Approximate values from a learned model for possibly hypothetical materials (not calculations).

HfMgRu (Pnma) was studied in ML-r2SCAN, quasi-harmonic to first order, where its direction-averaged linear expansion coefficient αL(300 K) computed with the r2SCAN functional equals 9 ppm/°C.